Estimated by a model fitted to DFT

According to ML-DFT (r2SCAN), Mn migration by the vacancy mechanism in SiC in F-43m (3C, on Si's site, paired with a vacancy of Si, charge +1) has a migration barrier of 5.81 eV.